Surrogate-model predictions

estimated HSE06 run on monoclinic HfO2, complex of an extra Na atom between lattice sites and substitutional Ti on the Hf site at nearest-neighbour separation (remark: shallow levels aren't counted) finished: transition level above valence band (0/-1) = 4.94 eV